Machine-learning estimates, not calculations

| compound | method | remark | result |
|---|---|---|---|
| tungsten mononitride (0001)/Cu3Au (110) stack | ML-r²SCAN+rVV10 | - | work of separation per unit area 4.04 J/m^2 |
| actinium dihydride (110)/ditungsten carbide (010) stack | ML-r²SCAN+rVV10 | - | work of separation per unit area 2.16 J/m^2 |
| Pm-3m HfIr3(100) on I4/mcm W2B(001) | ML-r²SCAN+rVV10 | - | work of separation per unit area 7.44 J/m^2 |
| ThRh3 (100)/arsenic telluride (100) stack | ML-r²SCAN+rVV10 | this method failed a lab check: work of separation | work of separation per unit area 3.42 J/m^2 |
| Fm-3m LaH2(111) on Pm-3n V3Sn(100) | ML-r²SCAN+rVV10 | - | work of separation per unit area 2.15 J/m^2 |
| iron rhodium (100)/zirconium triselenide (001) stack | ML-r²SCAN+rVV10 | this method failed a lab check: work of separation | work of separation per unit area 2.14 J/m^2 |
| Pt3Si (10-1)/SmRh (110) stack | ML-r²SCAN+rVV10 | - | work of separation per unit area 3.22 J/m^2 |
| ruthenium dioxide (110)/nickel fluoride (110) stack | ML-r²SCAN+rVV10 | this method failed a lab check: work of separation | work of separation per unit area 2.05 J/m^2 |
| zirconium nitride (100)/molybdenum phosphide (10-11) stack | ML-r²SCAN+rVV10 | - | work of separation per unit area 2.74 J/m^2 |
| I4/mcm Hf2Si(101) on P63/mmc BaAgSb(0001) | ML-r²SCAN+rVV10 | this method failed a lab check: work of separation | work of separation per unit area 0.99 J/m^2 |
| R-3c Ti2O3(01-12) on I4/mmm TiAl3(112) | ML-r²SCAN+rVV10 | - | work of separation per unit area 2.22 J/m^2 |
| lithium (110)/HfW2 (110) stack | ML-r²SCAN+rVV10 | - | work of separation per unit area 2.3 J/m^2 |
| Te2SO7 (010)/RbLaSe2 (10-14) stack | ML-r²SCAN+rVV10 | - | work of separation per unit area 0.23 J/m^2 |
| V2GaC (0001)/zinc thiogallate (100) stack | ML-r²SCAN+rVV10 | this method failed a lab check: work of separation | work of separation per unit area 2.71 J/m^2 |
| diyttrium carbide (10-14)/AgScO2 (01-12) stack | ML-r²SCAN+rVV10 | this method failed a lab check: work of separation | work of separation per unit area 2.02 J/m^2 |
| tetragonal lead titanate (100)/potassium triselenide (110) stack | ML-r²SCAN+rVV10 | - | work of separation per unit area 0.52 J/m^2 |
| silver gallium selenide (101)/Cu2HgSiTe4 (001) stack | ML-r²SCAN+rVV10 | - | work of separation per unit area 0.46 J/m^2 |
| Cmcm TiSi2(001) on Im-3m W(110) | ML-r²SCAN+rVV10 | - | work of separation per unit area 4.41 J/m^2 |
| ruthenium diboride (001)/cubic copper(I) iodide (100) stack | ML-r²SCAN+rVV10 | this method failed a lab check: work of separation | work of separation per unit area 1.7 J/m^2 |
| P3121 GeO2(01-11) on Pm-3m Ca3SnO(110) | ML-r²SCAN+rVV10 | - | work of separation per unit area 2.98 J/m^2 |
| AgMg (110)/Zr-terminated calcium zirconate (010) stack | ML-r²SCAN+rVV10 | this method failed a lab check: a work of adhesion's change between two substrates | interface separation energy 1.1 J/m^2 |
| I4/mcm Ta2Ni(101) on R-3m PtCoO2(0001) | ML-r²SCAN+rVV10 | - | work of separation per unit area 6.91 J/m^2 |
| Ti6Ge5 (010)/thallium tetrafluoroaluminate (001) stack | ML-r²SCAN+rVV10 | this method failed a lab check: work of separation | work of separation per unit area 0.35 J/m^2 |
| cubic cadmium sulfide (100)/barium calcium tungstate (110) stack | ML-r²SCAN+rVV10 | - | work of separation per unit area 1.17 J/m^2 |
| P6/mmm BaAg5(10-10) on I4/mmm Cs2HgO2(001) | ML-r²SCAN+rVV10 | this method failed a lab check: work of separation | work of separation per unit area 0.52 J/m^2 |
| P6322 BaAl2O4(0001) on Pnma BaI2(001) | ML-r²SCAN+rVV10 | - | work of separation per unit area 0.98 J/m^2 |
| Ba2NF (10-14)/BaMg2As2 (0001) stack | ML-r²SCAN+rVV10 | - | work of separation per unit area 1.04 J/m^2 |
| manganese(II) fluoride (100)/potassium hexachlorostannate (100) stack | ML-r²SCAN+rVV10 | - | work of separation per unit area 0.27 J/m^2 |
| SrAu2O4 (110)/potassium sulfide (111) stack | ML-r²SCAN+rVV10 | - | work of separation per unit area 1.28 J/m^2 |
| Pnma SrRuO3(100) on I4/mmm Gd2BiO2(001) | ML-r²SCAN+rVV10 | - | work of separation per unit area 3.36 J/m^2 |
| Pm-3m PrMg(110) on P42/mnm SnO2(110) | ML-r²SCAN+rVV10 | this method failed a lab check: work of separation | work of separation per unit area 3.67 J/m^2 |
| strontium molybdate (001)/cadmium diphosphide (110) stack | ML-r²SCAN+rVV10 | - | work of separation per unit area 0.61 J/m^2 |